Values estimated by a neural network for possibly hypothetical materials:

ML-r2SCAN on a learned potential's paths gives manganese vacancy diffusion in Mn₄MgCa₃Ge₄ (Cmmm) (path: the easiest) a migration barrier of 1.1 eV.